| formula | space group | theory | ionic dielectric constant ε_ion |
|---|---|---|---|
| Zn2TeSe | R3m, no. 160 | ML-r²SCAN | 3.01 |
| Ca4SnN4 | P42/nmc | ML-r²SCAN and r²SCAN+rVV10 | 10.3 |
| PKU-5 (Al4B6O15) | - | ML-r²SCAN | 2.87 |
| Sr2SiO4 | P21/c | ML-r²SCAN | 8.8 |
| CsFe3(SO4)2(OH)6 | R-3m, no. 166 | ML-r²SCAN+U and HSE06 | 4.9 |
| Cd2SnGeAs4 | I-4, no. 82 | ML-r²SCAN | 2.75 |
| C4H10N8O6 | P2/c, no. 13 | ML-r²SCAN | 2.18 |
| Ga2SnSb2PtO12 | P1, no. 1 | ML-r²SCAN+U and HSE06 | 7.2 |